Compound & Space group & Case & Functional & Remark & Result \\
\hline
Ca$_2$RhY & Cmcm, no. 63 & (112) slab & ML-DFT (r2SCAN) & - & work function φ 2.84 eV \\
a-AlSrNbO$_x$ (Al:Sr:Nb = 84:13:3) & - & - & ML-r2SCAN with HSE06's shift & a learned potential made the glass; this method failed a lab check & estimated Tauc gap energy E$_T$ 4.96 eV \\